compound  space group  method  remark  result
KAlTe  Pnma  ML-r2SCAN  -  estimated band gap 0.6 eV
Al(111) on a BaB2O4(11-20) substrate  -  ML-r²SCAN+rVV10 with HSE06 band edges  this method failed a lab check  n-type barrier height 1.7 eV
Al3AsTeS2  Cm  ML-r²SCAN and r²SCAN+rVV10  -  static dielectric constant ε_0 9
Cs3ScF6  Fm-3m  ML-r2SCAN  -  estimated band gap 7.1 eV